These calculated values have been blurred a little, so none is exact

When B_C–Oᵢ in 4H-carborundum in P6₃mc is calculated with approximate HSE06, the pair binding energy for p-type limit, EF = Ev (positive means attraction) is 3.31 eV.

When In_Sn–N_O in romarchite (stannous oxide) is calculated with approximate HSE06, the pair binding energy for p-type limit, EF = Ev (positive means attraction) is 0.34 eV.